Surrogate-model predictions

Task: estimate the ML-HSE06 result for indium-site barium neighboring indium-site phosphorus (Ba(In)–P(In)) in InGaZnO4 [No. 10] (ordered alloy).
Answer: complex binding energy for (Ba(In)-P(In))^2+ from Ba(In)^0 + P(In)^2+ (positive if bound) 0.79 eV

Task: estimate the surrogate HSE06 result for oxygen-site carbon neighboring aluminum-site cadmium (C(O)–Cd(Al)) in alpha-Al2O3 [No. 167].
Answer: complex binding energy for (C(O)-Cd(Al))^2+ from C(O)^3+ + Cd(Al)^1- (positive if bound) 2.22 eV